Neural-network predictions for possibly hypothetical materials:

compound & functional & remark & work per unit area to separate the interface into two free surfaces [J/m2] \\
\hline
rhombohedral AgScO$_{2}$(01-12) covered by cubic TiC(100) & ML-r2SCAN+rVV10 & this method failed a lab check & 1.17 \\
tetragonal SnO(001) covered by tetragonal TaRu(101) & ML-r2SCAN+rVV10 & this method failed a lab check & 1.59 \\
cubic GaN(100) covered by cubic HfMo$_{2}$(110) & ML-r2SCAN+rVV10 & this method failed a lab check & 5.58 \\
orthorhombic CuSbS$_{2}$(001) covered by tetragonal CuBS$_{2}$(101) & ML-r2SCAN+rVV10 & this method failed a lab check & 0.77 \\
cubic Ag$_{2}$O(100) covered by cubic CsPbF$_{3}$(110) & ML-r2SCAN+rVV10 & this method failed a lab check & 0.81 \\
Fd-3m LuIr2(111) on R-3m Sr3P2O8(0001) & ML-r2SCAN+rVV10 & this method failed a lab check & 1.50 \\
I41/a CaWO4(001) on R-3m RbNdO2(10-14) & ML-r2SCAN+rVV10 & this method failed a lab check & 0.73 \\
cubic MgAl$_{2}$O$_{4}$(111) covered by cubic Na$_{3}$OCl(110), fit 3 & ML-r2SCAN+rVV10 & this method failed a lab check & 2.75 \\
cubic CdTe(110) covered by hexagonal SrCuAs(0001) & ML-r2SCAN+rVV10 & this method failed a lab check & 0.94 \\
monoclinic SrSiO$_{3}$(100) covered by tetragonal TiAl(101), fit 2 & ML-r2SCAN+rVV10 & this method failed a lab check & 0.81 \\
cubic InP(110) covered by cubic HoAs(100) & ML-r2SCAN+rVV10 & this method failed a lab check & 0.73 \\
trigonal MgO$_{2}$H$_{2}$(0001) covered by cubic BaF$_{2}$(111) & ML-r2SCAN+rVV10 & this method failed a lab check & 0.38 \\
rhombohedral MoS$_{2}$(0001) covered by TiSi$_{2}$(111) (Fddd) & ML-r2SCAN+rVV10 & this method failed a lab check & 0.34 \\
cubic NaBr(100) covered by cubic Ni(100) & ML-r2SCAN+rVV10 & this method failed a lab check & 0.64 \\
cubic Cu$_{3}$TaTe$_{4}$(100) covered by orthorhombic Zn$_{2}$SnO$_{4}$(001) [spinel (100)] & ML-r2SCAN+rVV10 & this method failed a lab check & 0.85 \\
Cmc21 MoP2(021) on P63mc CdS(11-20) & ML-r2SCAN+rVV10 & this method failed a lab check & 0.77 \\